Predictions of a model fitted to DFT for materials that may not exist (not calculations)

- PbHClF2 (space group P21): ML-HSE06 estimated least direct gap 5.43 eV
- Ag2FeO2 (space group P43212): ML-r²SCAN estimated least direct gap 0.49 eV
- rhombohedral O12 Rb2 U3 Zr1 (space group R-3m, No. 166): ML-HSE06 estimated least direct gap 3.72 eV
- orthorhombic H8 N4 O16 Tc1 (space group Pmc21, No. 26): ML-HSE06+D3 estimated least direct gap 3.83 eV